ML estimates for real and hypothetical materials (not simulated directly)

## 1L-GaSe in contact with NiSi2(110)
ML-r2SCAN+rVV10 with HSE06 band edges results
remark: this method failed a lab check
barrier height ΦBn: 1.3 eV

## 1L-MoSSe (Se side down) in contact with Nb(110)
ML-r2SCAN+rVV10 with HSE06 band edges results
remark: this method failed a lab check
barrier height ΦBn: 0.9 eV

## 1L-WSSe (Se side down) in contact with ZrC(100)
ML-r2SCAN+rVV10 with HSE06 band edges results
remark: this method failed a lab check
barrier height ΦBn: 0.7 eV

## monolayer WSSe (Se side down) on Os(0001)
ML-r2SCAN+rVV10 with HSE06 band edges results
remark: this method failed a lab check
barrier height ΦBn: 1.0 eV